crystal, space group, method, conduction-band effective mass [m0]
Na9La9Zr3P4Se4O24, P-42m, ML-r²SCAN, 1.07
rhombohedral K₂NaIrBr₆, R3̄, ML-r2SCAN+rVV10, 1.08
CsPaCl5, C2/c, ML-r2SCAN+rVV10, 19.5
monoclinic Be₂Cd₆BiSbSe₁₁, P2₁/m, ML-r2SCAN+rVV10, 0.41
monoclinic La₈TeS₈O₃, C2, ML-HSE06+SOC, 0.97
CaTi4(VO4)6, R-3, ML-r²SCAN, 1.99
cubic Fr₂LiSbCl₆, Fm3̄m, ML-r2SCAN+rVV10, 0.70
monoclinic MnHPO₃, P2₁/c, ML-r2SCAN+U, 4.3
BaGa3AlThN6, P1, ML-r²SCAN, 0.57
triclinic Sr₃U₆Al₈Pb₂O₃₅, P1̄, ML-r²SCAN, 35
monoclinic Sr₂₁Ca₃Sb₁₂P₄, Cm, ML-r2SCAN+rVV10, 0.81
K2YbMgBi2, Fmm2, ML-r2SCAN+rVV10, 0.31